Surrogate-model predictions

* P63/mcm Hf5Si3(0001) on R-3m YOF(0001): ML-predicted r2SCAN+rVV10 (remark: this method failed a lab check: work of separation) W_sep 1 J m⁻²
* SiC(100) [F-43m]/orthorhombic CaCl2(110): ML-predicted r2SCAN+rVV10 W_sep 1.6 J m⁻²
* P6/mmm ScB2(10-11) on P6/mmm TiB2(10-12): ML-predicted r2SCAN+rVV10 W_sep 3.4 J m⁻²
* anti-ThCr2Si2-type Gd2BiO2(001)/rock-salt MgO(100): ML-predicted r2SCAN+rVV10 (remark: this method failed a lab check: work of separation) W_sep 0.7 J m⁻²
* Fm-3m Ag(100) on Fm-3m LaMg3(111): ML-predicted r2SCAN+rVV10 W_sep 2 J m⁻²
* Cmc21 MoP2(021) on P-3m1 ZrSe2(0001): ML-predicted r2SCAN+rVV10 (remark: this method failed a lab check: work of separation) W_sep 0.4 J m⁻²
* orthorhombic Rb2S3(010)/PbFCl-type CaHBr(001): ML-predicted r2SCAN+rVV10 W_sep 0.2 J m⁻²
* L12 HfIr3(110)/orthorhombic Pd2B(010): ML-predicted r2SCAN+rVV10 W_sep 3.9 J m⁻²
* cubic K2PtCl6(110)/orthorhombic Sr2Nb2O7(010): ML-predicted r2SCAN+rVV10 W_sep 0.2 J m⁻²
* bcc Ta(100)/cubic HfRu(100): ML-predicted r2SCAN+rVV10 W_sep 7.1 J m⁻²
* δ-Ni2Si(101)/trigonal BaMg2P2(0001): ML-predicted r2SCAN+rVV10 (remark: this method failed a lab check: work of separation) W_sep 1.7 J m⁻²
* hexagonal Ti5Si3(0001)/cubic TiW(111) [bcc (111)]: ML-predicted r2SCAN+rVV10 W_sep 5 J m⁻²
* TiSi2(001) [Fddd]/monoclinic BaBiO3(010): ML-predicted r2SCAN+rVV10 (remark: this method failed a lab check: work of separation) W_sep 2.5 J m⁻²
* cubic YB6(111)/trigonal PtSe2(0001): ML-predicted r2SCAN+rVV10 W_sep 0.7 J m⁻²
* P63mc CdSe(10-10) on Fm-3m Cs2PtCl6(100): ML-predicted r2SCAN+rVV10 W_sep 0.2 J m⁻²
* orthorhombic Pt2Ge3(100)/cubic CoAl(111): ML-predicted r2SCAN+rVV10 W_sep 4.2 J m⁻²